SnIrPd5Au in Pbam, orthorhombic
functional: ML-DFT-r2SCAN
plasma energy in r2SCAN: 3.6 eV

Cu6Si4Sn2As9P3 in P3, trigonal
functional: ML-DFT-HSE06
estimated band gap: 0.0 eV